Learned estimates of DFT results:

compound  theory  interface dipole potential [eV]
CaGa4O7(20-1) [C2/c]/NaErS2(10-14) [R-3m]  ML-r²SCAN+rVV10  0.55
LiCl(100) [Fm-3m]/BaTiO3(110) [P4mm]  ML-r²SCAN+rVV10  0.53
CsPbBr3(110) [Pm-3m]/HfSe3(001) [P21/m]  ML-r²SCAN+rVV10  0.13
BaSiO3(001) [P212121]/Ba2SnO4(001) [I4/mmm]  ML-r²SCAN+rVV10  0.18
P4/mmm MnAl(001) on F-43m InP(110)  ML-r²SCAN+rVV10  -0.60
RbCl(100) [Fm-3m]/CuInSe2(110) [I-42d], fit 2  ML-r²SCAN+rVV10  -1.47
MnPS3(001) [C2/m]/ZrO2(111) [Fm-3m], fit 2  ML-r²SCAN+rVV10  -0.32
NbP(001) [I41md]/BAs(100) [F-43m]  ML-r²SCAN+rVV10  -0.87
Pnma GeSe(100) on C2/m ZnV2O6(001)  ML-r²SCAN+rVV10  -0.38
Si3N4(0001) [P63/m]/SnO2(100) [P42/mnm]  ML-r²SCAN+rVV10  0.08
ZnP2(001) [P43212]/SrTiO3(100) [Pm-3m]  ML-r²SCAN+rVV10  0.38
Pnma BaCu2Se2(100) on I4/mmm SrO2(001)  ML-r²SCAN+rVV10  1.01